Rough figures, taken from calculations and perturbed at random

At the approximate DFT-HSE06 level, the yttrium–strontium complex (Y_{Hf}–Sr_{Hf}) in ferroelectric orthorhombic HfO2 (remark: the host may rearrange around Sr_Hf–Y_Hf(+2); the host may rearrange around Sr_Hf(+2); the host may rearrange around Y_Hf(+1)) shows a binding energy (positive if they attract) (Fermi level at the host's own trapped hole's level) of 0.19 eV.